Estimated by a model fitted to DFT

Task: estimate the ML-r2SCAN+rVV10 result for P63/mmc AuSn(10-11) on P-3m1 HfS2(0001) (remark: this method failed a lab check: work of separation).
Answer: interface separation energy 0.49 J m⁻²

Q: What does ML-r2SCAN+rVV10 give for R-3m Ti5Al2C3(0001) on I4/mcm CoSn2(100)?
A: The interface separation energy is 2.98 J m⁻².

Task: estimate the ML-r2SCAN+rVV10 result for P63/mmc Sr(0001) on Fm-3m Cu(110).
Answer: interface separation energy 2.24 J m⁻²

Q: What does ML-r2SCAN+rVV10 give for cubic HfRu(110) deposited on monoclinic Sr$_2$Ru$_3$O$_{10}$(10-1)?
A: The interface separation energy is 4.76 J m⁻².

Task: estimate the ML-r2SCAN+rVV10 result for hexagonal Be(0001) deposited on cubic BAs(111)B (remark: this method failed a lab check: work of separation).
Answer: interface separation energy 1.76 J m⁻²

Q: What does ML-r2SCAN+rVV10 give for orthorhombic PtSi(100) deposited on tetragonal Ta$_2$B(001)?
A: The interface separation energy is 4.23 J m⁻².

Task: estimate the ML-r2SCAN+rVV10 result for hexagonal WC(10-10) deposited on cubic GaAs(110) (remark: this method failed a lab check: work of separation).
Answer: interface separation energy 1.66 J m⁻²

Task: estimate the ML-r2SCAN+rVV10 result for rhombohedral Ca$_2$AsI(0001) deposited on rhombohedral B(10-11).
Answer: interface separation energy 0.54 J m⁻²

Q: What does ML-r2SCAN+rVV10 give for P-3m1 PtSe2(0001) on I4/mmm Sr2TiO4(001) (remark: this method failed a lab check: work of separation)?
A: The interface separation energy is 0.44 J m⁻².

Task: estimate the ML-r2SCAN+rVV10 result for tetragonal Nb$_5$Se$_4$(110) deposited on half-Heusler VFeSb(110) (remark: this method failed a lab check: work of separation).
Answer: interface separation energy 1.69 J m⁻²

Q: What does ML-r2SCAN+rVV10 give for I4/mmm MoSi2(001) on P63/mmc Pr(0001)?
A: The interface separation energy is 3.34 J m⁻².

Task: estimate the ML-r2SCAN+rVV10 result for tetragonal Ir$_3$Si(001) deposited on cubic YMg(100).
Answer: interface separation energy 4.73 J m⁻²

Task: estimate the ML-r2SCAN+rVV10 result for a film of Ga(010) on TiSi-terminated Ti$_5$Si$_3$(10−11) (Mn5Si3 type) (remark: this method has passed no lab check, and failed one on pairs that react).
Answer: work of interfacial separation per unit area 2.8 J m⁻²

Task: estimate the ML-r2SCAN+rVV10 result for orthorhombic TiGe$_2$(111) deposited on fcc Pt(111).
Answer: interface separation energy 3.44 J m⁻²

Q: What does ML-r2SCAN+rVV10 give for hexagonal Ru$_2$B$_3$(10-10) deposited on antiperovskite Na$_3$OCl(110) (remark: this method failed a lab check: work of separation)?
A: The interface separation energy is 0.89 J m⁻².

Q: What does ML-r2SCAN+rVV10 give for tetragonal Nb$_5$Si$_3$(110) deposited on orthorhombic Si$_2$N$_2$O(110) (remark: this method failed a lab check: work of separation)?
A: The interface separation energy is 2.91 J m⁻².

Task: estimate the ML-r2SCAN+rVV10 result for P4/nmm PaAs2(001) on P63/mmc Mg(0001).
Answer: interface separation energy 1.28 J m⁻²

Q: What does ML-r2SCAN+rVV10 give for P4132 Mo3Al2C(110) on P41212 SiO2(100) (remark: this method failed a lab check: work of separation)?
A: The interface separation energy is 2.93 J m⁻².

Task: estimate the ML-r2SCAN+rVV10 result for AuCu3-type TmIn$_3$(110) deposited on cubic YH$_2$(110).
Answer: interface separation energy 1.58 J m⁻²

Q: What does ML-r2SCAN+rVV10 give for I41/a BaMoO4(001) on Immm K2PtS2(001)?
A: The interface separation energy is 0.29 J m⁻².

Q: What does ML-r2SCAN+rVV10 give for Pm-3m HfRu(110) on R-3 BiI3(01-12) (remark: this method failed a lab check: work of separation)?
A: The interface separation energy is 1.85 J m⁻².

Task: estimate the ML-r2SCAN+rVV10 result for bcc V(100) deposited on monoclinic NbSe$_3$(001).
Answer: interface separation energy 3.33 J m⁻²

Q: What does ML-r2SCAN+rVV10 give for tetragonal Ni$_3$P(110) deposited on rhombohedral KSmS$_2$(10-14) (remark: this method failed a lab check: work of separation)?
A: The interface separation energy is 1 J m⁻².

Task: estimate the ML-r2SCAN+rVV10 result for a film of Ca(111) on NiSi(011) (MnP type) (remark: this method has passed no lab check, and failed one on pairs that react).
Answer: work of interfacial separation per unit area 2.65 J m⁻²

Task: estimate the ML-r2SCAN+rVV10 result for cubic YB$_6$(111) deposited on rhombohedral RbHoO$_2$(0001) (remark: this method failed a lab check: work of separation).
Answer: interface separation energy 0.35 J m⁻²

Q: What does ML-r2SCAN+rVV10 give for bcc Na(100) deposited on cubic Ge(100) (remark: this method failed a lab check: work of separation)?
A: The interface separation energy is 1.94 J m⁻².

Task: estimate the ML-r2SCAN+rVV10 result for Pm-3m TaIr3(100) on C2/m Sc2Si2O7(110) (remark: this method failed a lab check: work of separation).
Answer: interface separation energy 1.84 J m⁻²

Task: estimate the ML-r2SCAN+rVV10 result for Pm-3m HoTl(110) on P-31m PbSb2O6(11-20) (remark: this method failed a lab check: work of separation).
Answer: interface separation energy 3.53 J m⁻²

Q: What does ML-r2SCAN+rVV10 give for Fm-3m Ir2P(110) on P4/mmm FePt(101)?
A: The interface separation energy is 3.36 J m⁻².

Q: What does ML-r2SCAN+rVV10 give for a film of In(101) on CoSi$_2$(111) (fluorite type) (remark: this method has passed no lab check, and failed one on pairs that react)?
A: The work of interfacial separation per unit area is 1.83 J m⁻².

Task: estimate the ML-r2SCAN+rVV10 result for C15 HfMo$_2$(111) deposited on anti-ThCr2Si2-type Gd$_2$BiO$_2$(001).
Answer: interface separation energy 3.49 J m⁻²

Q: What does ML-r2SCAN+rVV10 give for B2 HoRh(100) deposited on trigonal Nd$_2$O$_2$Se(0001) (remark: this method failed a lab check: work of separation)?
A: The interface separation energy is 1.83 J m⁻².